Output of a DFT surrogate for known or invented materials

Within ML-r2SCAN+rVV10, amorphous Mg87Zr9La4 oxide (remark: a learned potential made the glass) is found to have a ΔE_f of -2.99 eV per atom. Within ML-HSE06 + spin-orbit coupling, Si0.71875Ge0.28125/Ge on Si0.75Ge0.25(110) (remark: this method failed a lab check) is found to have a valence band discontinuity ΔE_v (positive if higher in Si0.71875Ge0.28125) of -0.77 eV. Within ML-r²SCAN, AsCsCuFeTe (P3m1) is found to have a heat of formation of -0.39 eV per atom. Within ML-HSE06 + spin-orbit coupling, the interface of In0.375Al0.1875Ga0.4375As with InxAl1−xAs (x = 0.0625), coherently strained to (001)-oriented In0.6875Al0.3125P (remark: this method failed a lab check) is found to have a valence band discontinuity ΔE_v (positive if higher in In0.375Al0.1875Ga0.4375As) of 0.43 eV. Within ML-r²SCAN, Al2Ge2O7 (C2/m) is found to have an electronic dielectric permittivity ε_el (r2SCAN meta-GGA) of 3.16. Neutral Vac_N in N5Nb6 (R-3m) (under nitrogen-rich conditions) was studied in ML-r²SCAN, where its formation energy equals 2.00 eV. Mn3Te4Y8 (C2/m) was studied in ML-r2SCAN+rVV10, where its heat of formation equals -0.84 eV per atom. the crystalline Ru3Pt/a-Al2O3 interface, interfacial oxygen 4.5 nm⁻² was studied in ML-r²SCAN (remark: a learned potential made the glass; this method failed a lab check), where its effective metal work function equals 5.80 eV. Within ML-r²SCAN, the Sb_Y + Y_Sb antisite pair in La2Rh4Sb3Y (P-4m2) (charge: 0) is found to have a ΔE for site exchange of a nearby atom pair of 0.99 eV. B2LaLiO6Rb2 (P21/c) (300 K) was studied in ML-r²SCAN, where its lattice thermal conductivity κ_l in the absence of isotopic disorder equals 0.92 W m⁻¹ K⁻¹. Within ML-r2SCAN+rVV10, single-layer h-BN contacted by Sb(01-12) is found to have a work of separation without relaxation of 0.29 J/m2. the interface of Sr0.5Pb0.5Zr0.5Sn0.5O3 with SrSnO3, coherently strained to (001)-oriented KTaO3 was studied in an ML model of a dielectric-dependent hybrid + spin-orbit coupling (remark: this method failed a lab check), where its valence band discontinuity ΔE_v (positive if higher in Sr0.5Pb0.5Zr0.5Sn0.5O3) equals 1.37 eV. Within ML-r2SCAN+rVV10 with HSE06 band edges, Pt(111) on KCl(110) (rock salt structure) is found to have a φ_Bn of 3.48 eV. a tetragonal FeNi(100)/cubic ZnSe(100) stack was studied in ML-r2SCAN+rVV10 (remark: this method failed a lab check), where its work of separation equals 2.12 J/m2. Within ML-r²SCAN, amorphous Co69Si11Zr11B9 alloy (remark: a learned potential made the glass; the modulus is about 15% above a fully relaxed glass's) is found to have a modulus of elasticity in tension of 158 GPa. LaMn5O14Sr5 (Fm-3m) was studied in ML-r²SCAN, where its m_e* equals 0.78 mₑ.